Estimated by a model fitted to DFT

{"compound": "monoclinic Ta6S(001) grown on cubic Nb3Ge(110)", "method": "ML-r2SCAN+rVV10", "ideal work of separation [J/m²]": 5.8}
{"compound": "orthorhombic NiSi(111) grown on hexagonal ScB2(11-20)", "method": "ML-r2SCAN+rVV10", "ideal work of separation [J/m²]": 3.9}
{"compound": "trigonal ZrTe2(0001) grown on hexagonal Mo2GaC(0001)", "method": "ML-r2SCAN+rVV10", "ideal work of separation [J/m²]": 1.8}
{"compound": "P63/mmc Ru(10-11) on R-3c Ti2O3(0001)", "method": "ML-r2SCAN+rVV10", "ideal work of separation [J/m²]": 2.8}
{"compound": "I4/mmm CaO2(001) on Cmc21 Si2N2O(010)", "method": "ML-r2SCAN+rVV10", "ideal work of separation [J/m²]": 2.2}
{"compound": "Fm-3m Co2MnSi(111) on I4/mcm Ta5Ge3(110)", "method": "ML-r2SCAN+rVV10", "ideal work of separation [J/m²]": 4.6}
{"compound": "hexagonal Cd(0001) grown on orthorhombic Y3Ge5(010)", "method": "ML-r2SCAN+rVV10", "ideal work of separation [J/m²]": 1.2}
{"compound": "D022 NbGa3(101) grown on A15 Nb3Au(100)", "method": "ML-r2SCAN+rVV10", "ideal work of separation [J/m²]": 3.8}
{"compound": "R-3m YOF(0001) on Pmn21 Cu2MgSiSe4(010)", "method": "ML-r2SCAN+rVV10", "ideal work of separation [J/m²]": 0.4}
{"compound": "cubic ScB12(111) grown on fluorite-type PrH2(111)", "method": "ML-r2SCAN+rVV10", "ideal work of separation [J/m²]": 3.1}
{"compound": "α-Ti2Se(110) grown on hexagonal Tm(0001)", "method": "ML-r2SCAN+rVV10", "ideal work of separation [J/m²]": 2.8}
{"compound": "cubic Ba3SnO(100) grown on body-centered tetragonal In(001)", "method": "ML-r2SCAN+rVV10", "ideal work of separation [J/m²]": 1.3}
{"compound": "P4/mbm Hf3Si2(100) on F-43m CuCl(110)", "method": "ML-r2SCAN+rVV10", "remark": "this method failed a lab check: work of separation", "ideal work of separation [J/m²]": 2.5}
{"compound": "hexagonal MoSe2(0001) grown on orthorhombic Ge2ON2(110)", "method": "ML-r2SCAN+rVV10", "ideal work of separation [J/m²]": 0.4}
{"compound": "α-SeO2(100) grown on tetragonal AgAlS2(110)", "method": "ML-r2SCAN+rVV10", "ideal work of separation [J/m²]": 0.6}
{"compound": "monoclinic V2Se9(110) grown on orthorhombic InS(101)", "method": "ML-r2SCAN+rVV10", "ideal work of separation [J/m²]": 0.4}
{"compound": "R-3m Ti5Al2C3(0001) on P-62m CaAgP(10-10)", "method": "ML-r2SCAN+rVV10", "remark": "this method failed a lab check: work of separation", "ideal work of separation [J/m²]": 3.3}
{"compound": "CoO-terminated PtCoO2(01−11) covered by RuAl(110)", "method": "ML-r2SCAN+rVV10", "remark": "this method has passed no lab check, and failed one on pairs that react", "ideal work of separation [J/m²]": 2.9}
{"compound": "tetragonal ZnGa2Te4(100) grown on δ-UO3(100)", "method": "ML-r2SCAN+rVV10", "ideal work of separation [J/m²]": 0.4}
{"compound": "hexagonal TaSi2(10-10) grown on bcc W(100)", "method": "ML-r2SCAN+rVV10", "ideal work of separation [J/m²]": 5.3}
{"compound": "WC-type MoP(10-11) grown on hexagonal Tb(10-11)", "method": "ML-r2SCAN+rVV10", "ideal work of separation [J/m²]": 3.4}
{"compound": "tetragonal TmOI(001) grown on cubic Ge(110)", "method": "ML-r2SCAN+rVV10", "ideal work of separation [J/m²]": 0.3}
{"compound": "cubic ScSe(100) grown on hexagonal GaN(10-10)", "method": "ML-r2SCAN+rVV10", "remark": "this method failed a lab check: work of separation", "ideal work of separation [J/m²]": 1.6}
{"compound": "trigonal Ta2C(10-10) grown on hexagonal Ho(10-10)", "method": "ML-r2SCAN+rVV10", "ideal work of separation [J/m²]": 4.6}